Machine-learning estimates, not calculations

surrogate r2SCAN+rVV10 gives P42/mnm TaO2(110) on Pm-3m Ba3SnO(100) a work of separation of 1.7 J/m².

surrogate r2SCAN+rVV10 predicts that the I4/mmm TiAl3 (101)/P6_3/mmc Cd (0001) interface has a work of separation of 1.92 J/m².

surrogate r2SCAN+rVV10 gives the P6_3mc Ru7B3 (0001)/Fm-3m YH2 (111) interface a work of separation of 3.5 J/m².

surrogate r2SCAN+rVV10 predicts that the HfO2 (110) (polar orthorhombic hafnia type)/AgMg (110) interface (remark: this method failed a lab check: a work of adhesion's change between two substrates) has a work of separation of 1.43 J/m².

surrogate r2SCAN+rVV10 gives the Cmcm NiB (111)/Cmmm Nb5B6 (010) interface a work of separation of 4.52 J/m².

surrogate r2SCAN+rVV10 gives the Ia-3 Dy2O3 (110)/P2/c ScNbO4 (110) interface a work of separation of 2.77 J/m².

surrogate r2SCAN+rVV10 predicts that the P4/mmm SrNb4O6 (001)/R-3m NaInSe2 (10-14) interface (remark: this method failed a lab check: work of separation) has a work of separation of 1.21 J/m².

surrogate r2SCAN+rVV10 predicts that P63mc BeO(10-10) on Fm-3m SnTe(111) has a work of separation of 0.35 J/m².